Properties predicted by machine learning for known or invented materials (not simulated directly)

Nb<sub>48</sub>Ge<sub>15</sub>Sb (space group P1), (1-10) slab by ML-DFT-r2SCAN → surface energy σ 2.2 J m-2